Estimated by a model fitted to DFT

| Formula | Symmetry | System | Method | Remark | Result |
|---|---|---|---|---|---|
| bixbyite Y2O3 | - | interstitial B atoms carrying total charge +3 | ML-estimated r2SCAN | - | long-range migration barrier 2 eV |
| SrTiO3 | I4/mcm | O-site Se with an adjacent O vacancy in the +2 charge state, tetragonal | ML-predicted r2SCAN | - | migration energy 1.19 eV |
| Mo | - | vacancy-mediated In_Mo (V_Mo partner), bcc | surrogate r2SCAN | - | energy barrier for diffusion (excluding formation) 1.7 eV |
| 3C-SiC | - | W_C-V_C complex | estimated HSE06 | shallow levels aren't counted | transition level below conduction band (+1/0) 0.4 eV |
| rutile GeO2 | - | Mg occupying one Ge site in the first coordination shell of Ni on the Ge sublattice | estimated HSE06 | - | charge-conserving binding energy for Mg_Ge(-1) + Ni_Ge(0) → Mg_Ge–Ni_Ge(-1) 0.82 eV |
| ZnSe | F-43m | S in interstitial configuration, q = -2, zinc-blende | ML-estimated r2SCAN | - | migration enthalpy 1.1 eV |
| α-quartz SiO2 | - | nearest-neighbour configuration of a single Ca atom replacing Si and Na on the Si sublattice | ML-predicted HSE06 | shallow levels aren't counted | ε(-3/-4) referenced to the valence band edge 4.93 eV |
| rutile SnO2 | P42/mnm | nearest-neighbor pair of an extra, interstitial chlorine atom and tantalum replacing a tin atom | ML-HSE06 | - | binding energy of the complex formed via Ta_Sn(+1) + Cl_i(+1) → Ta_Sn–Cl_i(+2) -0.12 eV |
| 2H-MoS2 | P63/mmc | Sn_Mo substitution paired with a hydrogen interstitial | ML-estimated HSE06 | - | binding energy (positive if they attract) (Sn_Mo(-1) + H_i(+1) → Sn_Mo–H_i(0)) 0.78 eV |
| wurtzite GaN | - | interstitial Sc atoms in charge state +1 | estimated r2SCAN | - | hopping barrier for long-range diffusion 1.63 eV |
| 2H-WSe2 | - | substitutional Hf on the W sublattice paired with Nb in place of one W atom | ML-HSE06 | - | binding energy (positive if they attract) (Fermi level at the valence band's top) 0.1 eV |
| germanium | - | Se_Ge-Si_Ge pair | ML-predicted HSE06 | shallow levels aren't counted | (+2/+1) level measured from the valence band maximum 0.7 eV |
| monoclinic HfO2 | - | Nb_Hf-Zr_Hf complex | surrogate HSE06 | shallow levels aren't counted | location of ε(+1/0) above the valence band edge 3.75 eV |
| Al2O3 | C2/m | interstitial iron diffusion, θ-phase, charge 0 | ML-predicted HSE06 | - | kinetic barrier to long-range diffusion 0.13 eV |
| silicon | - | Ag_Si-As_Si pair | estimated HSE06 | - | complex binding energy with E_F at the valence band's top 0.43 eV |
| monoclinic ZrO2 | - | Nb substituting for Zr paired with the Nb_Zr substitutional defect at nearest-neighbour distance | ML-predicted HSE06 | - | binding energy when E_F lies at the conduction band's bottom -0.1 eV |
| zinc-blende GaAs | F-43m | Cl_i interstitial beside substitutional silicon on the gallium sublattice | estimated HSE06 | - | binding energy for E_F pinned at the valence band's top -0.08 eV |
| monoclinic Ga2O3 | - | Ga_i defect and the Li_i defect side by side | ML-predicted HSE06 | shallow levels aren't counted | position of the +2/0 level above the VBM 4.13 eV |
| zinc-blende ZnS | - | C_i interstitial beside the S vacancy | ML-predicted HSE06 | shallow levels aren't counted | +2/0 thermodynamic level (from VBM) 1.29 eV |
| fluorite CaF2 | - | nearest-neighbor pair of substitutional yttrium on the calcium sublattice and substitutional tin on the calcium sublattice | ML-HSE06 | - | binding energy (attraction positive) for Sn_Ca(+2) + Y_Ca(+1) → Sn_Ca–Y_Ca(+3) -0.56 eV |
| TiC | - | vacancy-mediated Ni_Ti (V_Ti partner), rock-salt | ML-r2SCAN | - | energy barrier for diffusion (excluding formation) 4.61 eV |
| anatase (TiO2) | - | Te on the O sublattice next to the Ti interstitial | estimated HSE06 | shallow levels aren't counted | position of the +6/+4 level above the VBM 1.64 eV |
| ZnTe | F-43m | Mn_Zn-O_Te complex | ML-HSE06 | shallow levels aren't counted | position of the +1/0 level above the VBM 0.07 eV |
| β-Si3N4 | - | nearest-neighbor pair of a magnesium atom occupying a silicon site and arsenic at a nitrogen site | surrogate HSE06 | - | binding energy of the pair in charge state -2 -0.13 eV |
| HfSiO4 | I41/amd | Zn atom occupying a Hf site beside B at a Hf site | surrogate HSE06 | shallow levels aren't counted | transition level above valence band (0/-1) 1.04 eV |
| BN | F-43m | vacancy-mediated Cl diffusion, zinc-blende, on N's site, paired with a vacancy of N, charge +3 | estimated r2SCAN | - | diffusion barrier 6.62 eV |
| AlAs | F-43m | +2 state of interstitial Be, zinc-blende | ML-estimated r2SCAN | - | migration energy 0.7 eV |
| diamond (C) | - | S on C's site next to interstitial F | surrogate HSE06 | - | binding energy (positive if they attract) (Fermi level at the conduction band's bottom) 0.94 eV |
| rhombohedral perovskite LaAlO3 | - | In_La-V_Al pair | estimated HSE06 | shallow levels aren't counted | transition level above valence band (+1/0) 0.75 eV |
| Y3Al5O12 | Ia-3d | +1 state of I_O with a neighbouring V_O, garnet | surrogate r2SCAN | - | hopping barrier for long-range diffusion 3.59 eV |
| Hf0.5Zr0.5O2 in hafnia's polar orthorhombic form, with Hf and Zr in alternate (001) planes | - | nearest-neighbour pair of a single Mg atom replacing Hf and W substituting for Zr | surrogate HSE06 | shallow levels aren't counted | thermodynamic +2/0 level above the valence band 0.79 eV |
| La2O3 | P-3m1 | Pd on interstitial sites, q = +2, hexagonal | ML-predicted HSE06 | - | rate-limiting migration barrier 1.5 eV |